Estimates, from a fitted model

Recall that the ML-estimated microhardness of VNiFeCo is 2.18 GPa.
Table 1. Selected properties of Ho₂Cu₂C₂O₉. ML-estimated hardness: 2.33 GPa
In the case of Pr₂O₁₂S₃, the room-temperature ML-estimated hardness is 4.65 GPa.
As a reference point, YbRu₀.₁₅Mn₁.₈₅Si₂ has an ML-estimated hardness of 8 gigapascals.